Ta2OLa2 in P31m
functional: ML-r2SCAN meta-GGA
energy of formation: -1.06 eV per atom

Ir5MnLa6 in Cmmm
functional: ML-r2SCAN meta-GGA
energy of formation: -0.60 eV per atom

Hf6Mn5Al8V in Immm
functional: ML-r2SCAN meta-GGA
energy of formation: -0.37 eV per atom

K3Fe2S4 in Fdd2
functional: ML-r²SCAN+U
energy of formation: -1.10 eV per atom

LuEuLiS3 in C2/m
functional: ML-r2SCAN meta-GGA
energy of formation: -2.19 eV per atom

HgSiTe4 in P-3m1
functional: ML-r2SCAN meta-GGA
energy of formation: 0.02 eV per atom

NbTi3Ge2H2 in P3m1
functional: ML-GGA-PBEsol
energy of formation: -0.62 eV per atom

AlTb2 in P6_3/mmc
functional: ML-r2SCAN meta-GGA
energy of formation: -0.32 eV per atom